Machine-learning estimates, not calculations

Task: estimate the ML-estimated r2SCAN+rVV10 result for rhombohedral diyttrium carbide (10-14) deposited on tetragonal ditantalum boride (001).
Answer: work of separation (WoS) 2.71 J m-2

Task: estimate the ML-estimated r2SCAN+rVV10 result for barium oxide (110) covered by cadmium(0001) (remark: this method failed a lab check: a work of adhesion's change between two substrates).
Answer: interfacial cleavage energy 0.88 J m-2

Q: What does ML-estimated r2SCAN+rVV10 give for cubic LuRh2(100) deposited on cubic HfMo2(110)?
A: The work of separation (WoS) is 4.78 J m-2.

Q: What does ML-estimated r2SCAN+rVV10 give for cubic gallium arsenide (110) deposited on cubic thallium hexachloroplatinate (110)?
A: The work of separation (WoS) is 0.38 J m-2.

Task: estimate the ML-estimated r2SCAN+rVV10 result for Fddd TiGe2(010) on I-42d CuAlTe2(001) (remark: this method failed a lab check: work of separation).
Answer: work of separation (WoS) 1 J m-2

Q: What does ML-estimated r2SCAN+rVV10 give for hexagonal palladium monotelluride (10-10) deposited on orthorhombic CaAg(001)?
A: The work of separation (WoS) is 1.77 J m-2.

Q: What does ML-estimated r2SCAN+rVV10 give for tetragonal pentatungsten trisilicide (101) deposited on rhombohedral tellurium trioxide (01-12) (remark: this method failed a lab check: work of separation)?
A: The work of separation (WoS) is 5.93 J m-2.

Task: estimate the ML-estimated r2SCAN+rVV10 result for sodium oxide (110) covered by titanium(0001) (remark: this method failed a lab check: a work of adhesion's change between two substrates).
Answer: interfacial cleavage energy 2.03 J m-2

Q: What does ML-estimated r2SCAN+rVV10 give for Pm-3m KMgH3(110) on P4mm BaTiO3(110)?
A: The work of separation (WoS) is 2.12 J m-2.

Task: estimate the ML-estimated r2SCAN+rVV10 result for F-43m ScPdSb(110) on P212121 GeF2(011).
Answer: work of separation (WoS) 1.09 J m-2

Task: estimate the ML-estimated r2SCAN+rVV10 result for cubic potassium bromide (100) deposited on monoclinic SrBi2O4(100).
Answer: work of separation (WoS) 0.23 J m-2

Q: What does ML-estimated r2SCAN+rVV10 give for cubic ScPd3(110) deposited on hexagonal LiPd(10-10)?
A: The work of separation (WoS) is 3.47 J m-2.

Task: estimate the ML-estimated r2SCAN+rVV10 result for cubic lanthanum tristannide (100) deposited on tetragonal Ca4P2O(001) (remark: this method failed a lab check: work of separation).
Answer: work of separation (WoS) 0.95 J m-2

Task: estimate the ML-estimated r2SCAN+rVV10 result for cubic indium phosphide (110) deposited on cubic thorium(IV) phosphide (110).
Answer: work of separation (WoS) 1.3 J m-2

Task: estimate the ML-estimated r2SCAN+rVV10 result for R-3m PtCoO2(0001) on Pnma Ru2Si(010).
Answer: work of separation (WoS) 5.7 J m-2

Task: estimate the ML-estimated r2SCAN+rVV10 result for tetragonal yttrium disilicide (001) deposited on tetragonal MnIr(110).
Answer: work of separation (WoS) 3.87 J m-2

Q: What does ML-estimated r2SCAN+rVV10 give for Im-3m W(110) on Pm-3m KMgH3(110) (remark: this method failed a lab check: work of separation)?
A: The work of separation (WoS) is 1.96 J m-2.

Q: What does ML-estimated r2SCAN+rVV10 give for tetragonal HfSiS(001) deposited on hexagonal Nb5N6(10-10)?
A: The work of separation (WoS) is 1.86 J m-2.

Q: What does ML-estimated r2SCAN+rVV10 give for P63/mmc WSe2(0001) on F-43m BAs(111)A?
A: The work of separation (WoS) is 0.35 J m-2.

Q: What does ML-estimated r2SCAN+rVV10 give for tetragonal pentaniobium trisilicide (110) deposited on tetragonal copper gallium telluride (110) (remark: this method failed a lab check: work of separation)?
A: The work of separation (WoS) is 2.33 J m-2.

Q: What does ML-estimated r2SCAN+rVV10 give for hexagonal LaZn5(0001) deposited on orthorhombic barium chloride (001) (remark: this method failed a lab check: work of separation)?
A: The work of separation (WoS) is 0.57 J m-2.

Q: What does ML-estimated r2SCAN+rVV10 give for tetragonal chromium dioxide (100) deposited on tetragonal nickel fluoride (101) (remark: this method failed a lab check: work of separation)?
A: The work of separation (WoS) is 1.5 J m-2.

Task: estimate the ML-estimated r2SCAN+rVV10 result for rhombohedral copper gallium oxide (01-12) deposited on cubic zinc telluride (100).
Answer: work of separation (WoS) 0.72 J m-2

Q: What does ML-estimated r2SCAN+rVV10 give for P-6m2 WN(10-10) on Fm-3m Co2MnGa(100)?
A: The work of separation (WoS) is 3.83 J m-2.